Surrogate-model predictions

ML-HSE06 gives Nb on Be's site next to interstitial Cl in wurtzite BeO (P63mc) a reaction energy gain for Nb_Be(+2) + Cl_i(+1) → Nb_Be–Cl_i(+3) of -1.11 eV.
ML-HSE06 predicts that a complex of one C atom in an interstitial position and As on the O sublattice at nearest-neighbour separation in α-Al2O3 has an equilibrium binding energy at the valence band's top of -3.33 eV.
ML-HSE06 predicts that B on Si's site next to interstitial Mn in β-Si3N4 has a complex binding energy, B_Si(-1) + Mn_i(0) → B_Si–Mn_i(-1) of 0.55 eV.
surrogate HSE06 gives Mo on the Ga sublattice directly beside the H interstitial in monoclinic Ga2O3 a binding energy of the pair in charge state +1 of 0.1 eV.